Estimated by a model fitted to DFT

P4/nmm CaHI(001) on Pa-3 RuSe2(100) was studied in ML-predicted r2SCAN+rVV10, where its work of separation per unit area equals 0.62 J m-2.

Within ML-predicted r2SCAN+rVV10, Ni(111) on N-ended MoN(11−20) (δ-MoN structure) (remark: this method has passed no lab check, and failed one on pairs that react) is found to have an interface separation energy of 2.43 J m-2.